BaLuGa3O7 (space group C2), at 300 K by ML-r2SCAN → κL (isotopically pure) 2.30 W/m-K
interface of InxGa1−xP (x = 0.125) with ZnSe1−xTex (x = 0.1875), (001) orientation, at the in-plane lattice constant of Zn0.6875Mg0.3125S by ML-HSE06 with spin–orbit coupling (remark: this method failed a lab check) → valence-band offset (In0.125Ga0.875P minus ZnSe0.8125Te0.1875) -0.07 eV
K7Zn4InS8 (space group Pm), (010) surface by ML-r2SCAN → surface energy per unit area 0.31 J/m^2
intermetallic ZrTi2(10-10) surface (space group P6/mmm, hexagonal) by ML-r2SCAN → E_ads(F) from r2SCAN -2.96 eV
MgAl4As4Se (space group R3m, rhombohedral) by ML-r2SCAN → average linear thermal expansion coefficient at 300 K 4.7 10⁻⁶/K
In7AlAs8 (space group F-43m) by ML-HSE06 → formation energy per atom -0.38 eV per atom
Ba3MgNb2Te9 (space group Pc) by ML-HSE06 → high-frequency dielectric constant ε∞ 10.8
amorphous Nb45As23Te32 by ML-r2SCAN (remark: a learned potential made the glass) → static dielectric constant 20.3
B-terminated vanadium diboride (0001)–zirconium(0001) interface by ML-r²SCAN+rVV10 (remark: this method failed a lab check) → reversible work per unit area to separate the interface into two free surfaces 5.86 J/m^2
aluminum niobium oxide Al3NbO7 (space group Pnma, orthorhombic), T = 300 K by ML-r2SCAN → κL (isotopically pure) 9.6 W/m-K
GeSiC2(112) surface (space group P-4m2, tetragonal) by ML-r²SCAN+rVV10 → IP 5.64 eV
intermetallic Mg3Zn2In (space group Cmmm, orthorhombic) by ML-PBEsol with spin–orbit coupling → intrinsic resistivity at 300 K 6.8 μΩ cm